Output of a DFT surrogate for materials that may not exist (not calculations):

CsCuSiTe₂S in No. 4; ML-r²SCAN, quasi-harmonic to first order; mean linear thermal expansion coefficient at 300 K from r2SCAN 25.7 ppm/K
TaGaB in No. 63; ML-r²SCAN, quasi-harmonic to first order; mean linear thermal expansion coefficient at 300 K from r2SCAN 8.3 ppm/K
RaAu2SnS4 in Pban; ML-r²SCAN, quasi-harmonic to first order; mean linear thermal expansion coefficient at 300 K from r2SCAN 13.0 ppm/K
MnGa₂ in No. 64; ML-DFT-r2SCAN; average linear thermal expansivity at T = 300 K 19.1 ppm/K
Al₂BPd in No. 217; ML-r²SCAN, quasi-harmonic to first order; mean linear thermal expansion coefficient at 300 K from r2SCAN 10.1 ppm/K
LaThPb6 in P4/mmm; ML-DFT-r2SCAN; average linear thermal expansivity at T = 300 K 17.9 ppm/K
Sn₄Ge in No. 74; ML-r²SCAN, quasi-harmonic to first order; mean linear thermal expansion coefficient at 300 K from r2SCAN 7.0 ppm/K
Zr₂SbON₃ in No. 15; ML-r²SCAN, quasi-harmonic to first order; mean linear thermal expansion coefficient at 300 K from r2SCAN 5.9 ppm/K
NdRh3Sb2 in I4/mmm; ML-DFT-r2SCAN; average linear thermal expansivity at T = 300 K 11.0 ppm/K
PbBi₂S₄ in No. 29; ML-r²SCAN+rVV10, quasi-harmonic to first order; mean linear thermal expansion coefficient at 300 K from r2SCAN 15.3 ppm/K
Mg₂ZrAl₄Ge₄Rh₄ in No. 65; ML-r²SCAN, quasi-harmonic to first order; mean linear thermal expansion coefficient at 300 K from r2SCAN 11.3 ppm/K
Fe₃Co₂Pt₅Au₄ in No. 65; ML-DFT-r2SCAN; average linear thermal expansivity at T = 300 K 12.4 ppm/K
HfNiRhAu in No. 47; ML-r²SCAN, quasi-harmonic to first order; mean linear thermal expansion coefficient at 300 K from r2SCAN 9.6 ppm/K
Ba₂PbO₄ (barium orthoplumbate) in No. 55; ML-r²SCAN, quasi-harmonic to first order; mean linear thermal expansion coefficient at 300 K from r2SCAN 12.4 ppm/K
In₄SnPPd₁₅Au₁₂ in No. 62; ML-DFT-r2SCAN; average linear thermal expansivity at T = 300 K 14.9 ppm/K
Ti₈InGeB₄ in No. 187; ML-DFT-r2SCAN; average linear thermal expansivity at T = 300 K 7.7 ppm/K